compound & symmetry & case & functional & result \\
\hline
Ra4Ta2Nb4O19 & Cmcm & - & ML-r2SCANh & predicted VBM–CBM gap 3.43 eV \\
Zr₁₅As₈N₁₂ & C222 & neutral N-site vacancy (V_{N}), μ_N at the N-rich limit & ML-r2SCAN & E_f 3.08 eV \\